Approximate values from a learned model for materials that may not exist (not calculations).

La3PdGa5O14 (P321, No. 150) by ML-DFT-HSE06 => predicted Eg 3.74 eV
Zn0.1875Cd0.8125S/ZnS0.5625Te0.4375 on Al0.125Ga0.875As(110) by ML-HSE06 with spin–orbit coupling (remark: this method failed a lab check) => Ec(ZnS0.5625Te0.4375) - Ec(Zn0.1875Cd0.8125S) 0.86 eV
Hf2Cu–ZnS (001) interface by ML-r2SCAN with HSE06 band edges (remark: this method failed a lab check) => Schottky barrier height for electrons 0.96 eV
SnC (P21/m) by ML-r2SCAN+rVV10 => predicted Eg 0.00 eV
niobium tetrachloride (NbCl4) (C2/m, No. 12), absolute temperature 300 K by ML-r2SCAN+rVV10 => isotopically pure lattice thermal conductivity 2.77 W m⁻¹ K⁻¹
Al12In8Co5Ir6Ru9 (I4/mmm) by ML-DFT-r2SCAN => predicted Eg 0.00 eV
S18Se82 glass by ML-DFT-HSE06 (remark: a learned potential made the glass) => predicted Eg (without band tails) 2.36 eV
KAl3Ge (P4/nmm), (001) surface by ML-RPBE => RPBE ΔE_ads(*N) 0.71 eV
Ca5SnGa4 (P4_1, No. 76) by ML-DFT-r2SCAN => plasma frequency 4.05 eV
V3Ca (Pm-3n), Ca and V on each other's sites, charge: 0 by ML-DFT-r2SCAN => defect formation energy E_form of a closely spaced antisite pair 1.79 eV
Ce5Ni6As12Pd9S8 (Pm-3n, No. 223) by ML-DFT-r2SCAN => predicted Eg 0.00 eV
BaCuScS3 (Cmcm, No. 63), cobalt dopant on a copper site, at the chemical potential limit most favorable to the defect by ML-r2SCAN with HSE06 band edges (remark: further charges may be stable) => formation energy ΔEf with the Fermi level at the center of the bandgap 0.21 eV
As20S14Ga13Se53 glass by ML-r2SCAN+D3 (remark: a learned potential made the glass) => formation energy E_f -0.20 eV atom⁻¹
YZr5In6 (Immm, No. 71), (112) surface by ML-DFT-r2SCAN => E_vac − EF 3.99 eV
Zr3Cu4Si4 (P4/nmm, No. 129) by ML-DFT-r2SCAN => plasma frequency 3.06 eV
Mg2InBi5 (Cm), (110) surface by ML-RPBE => surface energy per unit area 0.13 J/m^2